Rough figures, taken from calculations and perturbed at random

approximate HSE06 run on β-SiC, vacancy on the C sublattice in the first coordination shell of O occupying one C site finished: binding energy (positive if they attract) (O_C(+2) + v_C(+2) → O_C–v_C(+4)) = -1.78 eV
approximate HSE06 run on monoclinic HfO2, first-neighbour pair formed by substitutional W on the Hf site and Ca at a site normally held by Hf (remark: the host may rearrange around Ca_Hf–W_Hf(+2); the host may rearrange around Ca_Hf(0)) finished: binding energy of the +2 complex = 0.34 eV
approximate HSE06 run on silicon, first-neighbour pair formed by As on the Si sublattice and N on the Si sublattice finished: binding energy (positive if they attract) (between neutral defects) = 2.03 eV
approximate HSE06 run on wurtzite ZnO, Li substituting for Zn beside Ag in place of one Zn atom (remark: Li_Zn probably holds its hole too weakly here) finished: binding energy (positive if they attract) (Ag_Zn(+1) + Li_Zn(-1) → Ag_Zn–Li_Zn(0)) = 0.72 eV
approximate HSE06 run on wurtzite GaN, arsenic in place of one nitrogen atom paired with a Ga_i interstitial finished: binding energy of the complex formed via As_N(0) + Ga_i(+1) → As_N–Ga_i(+1) = 0.82 eV
approximate HSE06 run on α-quartz SiO2, As substituting for Si with Ga on the Si sublattice as its nearest neighbour finished: binding energy with the Fermi level at the conduction band's bottom = -0.65 eV
approximate HSE06 run on monoclinic ZrO2, complex of Ca at a Zr site and a missing O atom finished: binding energy (positive if they attract) (Ca_Zr(-2) + v_O(+2) → Ca_Zr–v_O(0)) = 1.2 eV
approximate HSE06 run on monoclinic Ga2O3, Ca on Ga's site next to Sn on Ga's site finished: association energy for Ca_Ga(-1) + Sn_Ga(+1) → Ca_Ga–Sn_Ga(0) = 0.54 eV
approximate HSE06 run on α-Al2O3, La at a site normally held by Al as a nearest neighbour of Zn on the Al sublattice (remark: the host may rearrange around La_Al–Zn_Al(+2)) finished: binding energy (positive if they attract) (La_Al(+1) + Zn_Al(+1) → La_Al–Zn_Al(+2)) = 0.49 eV
approximate HSE06 run on zinc-blende GaAs, In on Ga's site next to O on As's site finished: E_B (neutral) = 0.32 eV
approximate HSE06 run on w-AlN, Ga_Al substitution beside boron on the aluminum site finished: binding energy (positive if they attract) (B_Al(+1) + Ga_Al(0) → B_Al–Ga_Al(+1)) = 0.1 eV
approximate HSE06 run on 2H-MoS2 [P63/mmc], Nb_Mo-V_Mo pair finished: binding energy (positive if they attract) (Nb_Mo(-1) + v_Mo(0) → Nb_Mo–v_Mo(-1)) = -0.1 eV